Estimates, from a fitted model

The ML-estimated electrical resistivity shown by FeAsRh is 408 μΩ-cm.